Estimates, from a fitted model

Each compound, then its ML-estimated specific electrical resistance [μΩ cm]
Te4Rh (P4/mcc): 90
GdSb12Os4: 250
Hf2MgC: 35
SrNi2Co2B: 44
TiCl: 110
Fe5SiP2: 170
PrCo3B: 63
Ni0.85Co0.15: 5.4
Hf2C (I4/mcm, tetragonal): 40
Sn4Ge2O (Fd-3m, cubic): 79
TbRuC2: 100
Mo4Nd2Mn3C3 (C2/c, monoclinic): 100
Rh3AlC: 49
Lu4MgRu: 80
NbV1.3Mn0.7: 45
GdRh3N: 110